At the ML-r²SCAN+rVV10 level, Pm-3m BaNbO3(110) on P4/nmm LaSF(001) (remark: this method failed a lab check) shows a work of separation W_sep of 1.10 J m-2. According to ML-r²SCAN+rVV10, a film of Cu2SnTe3(010) [Imm2] on LaOCl(001) [P4/nmm] (remark: this method failed a lab check) has a work of separation W_sep of 0.21 J m-2.